Machine-learning estimates (not simulated directly):

an ML model of the study of a defect (r2SCAN, against HSE06's band edges) gives platinum replacing manganese (PtMn) in KMnHgHfO$_{4}$ (space group P2/m, no. 10) (remark: further charges may be stable) a defect formation energy E$_{f}$ (E$_{F}$ at midgap, most favorable chemical potentials) of 1.88 eV.
ML-r2SCAN with HSE06 band edges gives Se on Te's site in Cu2Al2TeSe3 (space group C2) (in the growth that favours it most) (remark: further charges may be stable) an energy of defect formation with the Fermi level at the gap centre of -0.07 eV.
ML-r2SCAN with HSE06 band edges predicts that a vacant lithium site (VLi) in LiRhO$_{2}$ (space group R3m, no. 160) (in the growth that favours it most) (remark: further charges may be stable) has an energy of defect formation with the Fermi level at the gap centre of -0.22 eV.
ML-r2SCAN with HSE06 band edges predicts that the hydrogen interstitial (H$_{\mathrm{i}}$) in ZnP$_{2}$ (zinc diphosphide) (space group P4$_{3}$2$_{1}$2, no. 96) (in the growth that favours it most) (remark: further charges may be stable) has an energy of defect formation with the Fermi level at the gap centre of 1.67 eV.
ML-r2SCAN with HSE06 band edges gives a vacant gold site (VAu) in Zn$_{2}$AuSbO$_{6}$ (space group C2/m, no. 12) (in the growth that favours it most) (remark: further charges may be stable) an energy of defect formation with the Fermi level at the gap centre of 3.89 eV.
ML-r2SCAN with HSE06 band edges predicts that nitrogen replacing arsenic (NAs) in CuGa$_{2}$AsSe$_{2}$ (space group I$\bar{4}$m2, no. 119) (in the growth that favours it most) (remark: further charges may be stable) has an energy of defect formation with the Fermi level at the gap centre of 1.55 eV.
an ML model of the study of a defect (r2SCAN, against HSE06's band edges, with one trapped carrier's self-interaction removed) predicts that interstitial Cu in In4Bi2Mo6O27 (space group P2221) (remark: further charges may be stable) has a defect formation energy E$_{f}$ (E$_{F}$ at midgap, most favorable chemical potentials) of 0.48 eV.
ML-r2SCAN+rVV10 with HSE06 band edges predicts that F on Se's site in Mg2HgZn2Se5 (space group I-4m2) (in the growth that favours it most) (remark: further charges may be stable) has an energy of defect formation with the Fermi level at the gap centre of 1.39 eV.
ML-r2SCAN+rVV10 with HSE06 band edges gives phosphorus replacing sulfur (PS) in MgCrRhS$_{4}$ (space group Imma, no. 74) (in the growth that favours it most) (remark: further charges may be stable) an energy of defect formation with the Fermi level at the gap centre of 1.67 eV.
an ML model of the study of a defect (r2SCAN, against HSE06's band edges) gives tin replacing indium (SnIn) in Tb$_{3}$In$_{5}$S$_{12}$ (space group P2$_{1}$/m, no. 11) (remark: further charges may be stable) a defect formation energy E$_{f}$ (E$_{F}$ at midgap, most favorable chemical potentials) of 0.08 eV.
ML-r2SCAN with HSE06 band edges predicts that Ga vacancy in Sr2ZnGa2As4 (space group C2/m) (in the growth that favours it most) (remark: further charges may be stable) has an energy of defect formation with the Fermi level at the gap centre of 0.58 eV.
ML-r2SCAN with HSE06 band edges gives copper replacing magnesium (CuMg) in Ra$_{3}$Sr$_{3}$Mg$_{9}$As$_{4}$P$_{6}$ (space group Cmc2$_{1}$, no. 36) (in the growth that favours it most) (remark: further charges may be stable) an energy of defect formation with the Fermi level at the gap centre of 0.74 eV.
ML-r2SCAN with HSE06 band edges gives silicon replacing beryllium (SiBe) in BeF$_{2}$ (beryllium fluoride) (space group Cmc2$_{1}$, no. 36) (in the growth that favours it most) (remark: further charges may be stable) an energy of defect formation with the Fermi level at the gap centre of 1.28 eV.
ML-r2SCAN with HSE06 band edges predicts that a native carbon interstitial (C$_{\mathrm{i}}$) in C$_{7}$H$_{9}$N$_{2}$NaO$_{6}$ (space group P$\bar{1}$, no. 2) (in the growth that favours it most) (remark: further charges may be stable) has an energy of defect formation with the Fermi level at the gap centre of 3.22 eV.
ML-r2SCAN with HSE06 band edges predicts that a native chlorine interstitial (Cl$_{\mathrm{i}}$) in ZnCl·H$_{2}$O (space group Cmcm, no. 63) (in the growth that favours it most) (remark: further charges may be stable) has an energy of defect formation with the Fermi level at the gap centre of 2.35 eV.
ML-r2SCAN with HSE06 band edges gives zirconium replacing tantalum (ZrTa) in ordered Ta$_{1.8}$Nb$_{0.2}$O$_{5}$ (space group I$\bar{4}$, no. 82) (in the growth that favours it most) (remark: further charges may be stable) an energy of defect formation with the Fermi level at the gap centre of 0.51 eV.